# ML estimates for possibly hypothetical materials (not first-principles results)

Calculations on DyY2O4Br [P4/mmm] (300 K) with ML-DFT (r2SCAN) yield a percent of heat-carrying phonon scattering due to four-phonon processes of 9.9.
Calculations on Rb3Sr2CaAs3 [Pmn21] (at 300 K) with ML-DFT (r2SCAN) yield a percent of heat-carrying phonon scattering due to four-phonon processes of 14.1.
Calculations on KTb2CuSe4 [Cmcm] (300 K) with ML-DFT (r2SCAN) yield a percent of heat-carrying phonon scattering due to four-phonon processes of 11.6.
With ML-DFT (r2SCAN), we obtain for Mg4P6N12O [R3c] (at 300 K) a percent of heat-carrying phonon scattering due to four-phonon processes of 2.80.
Calculations on MgPdCl6 [R-3] (at 300 K) with ML-DFT (r2SCAN) yield a percent of heat-carrying phonon scattering due to four-phonon processes of 9.6.
With ML-DFT (r2SCAN), we obtain for Ba2O(SO4) [C2/m] (300 K) a percent of heat-carrying phonon scattering due to four-phonon processes of 27.6.
With ML-r²SCAN+rVV10, we obtain for Ca3SeS2 [P-3m1] (at 300 K) a percent of heat-carrying phonon scattering due to four-phonon processes of 9.2.
With ML-DFT (r2SCAN), we obtain for Rb4Be3O5 [C2/c] (300 K) a percent of heat-carrying phonon scattering due to four-phonon processes of 21.1.
With ML-DFT (r2SCAN), we obtain for Cu2ScGaO4 [P-3m1] (300 K) a percent of heat-carrying phonon scattering due to four-phonon processes of 12.2.
With ML-r²SCAN+rVV10, we obtain for NaMgBr3 [P6_3/mmc] (300 K) a percent of heat-carrying phonon scattering due to four-phonon processes of 21.1.
Calculations on Cs2LiVO4 [I-4] (at 300 K) with ML-r²SCAN+U yield a percent of heat-carrying phonon scattering due to four-phonon processes of 22.6.
Calculations on V3Fe2AsPd2Pt2O21 [Amm2] (300 K) with ML-DFT (r2SCAN) yield a percent of heat-carrying phonon scattering due to four-phonon processes of 10.6.
Calculations on Y3GeO7 [C222_1] (300 K) with ML-r²SCAN+U yield a percent of heat-carrying phonon scattering due to four-phonon processes of 10.1.
With ML-DFT (r2SCAN), we obtain for Ca3V2Co2OsO13 [C2/m] (at 300 K) a percent of heat-carrying phonon scattering due to four-phonon processes of 9.8.
Calculations on Bi2HgSe4 [C2/m] (300 K) with ML-r²SCAN+rVV10 yield a percent of heat-carrying phonon scattering due to four-phonon processes of 10.5.
With ML-r²SCAN+rVV10, we obtain for barium bromochloride [Pnma] (300 K) a percent of heat-carrying phonon scattering due to four-phonon processes of 13.6.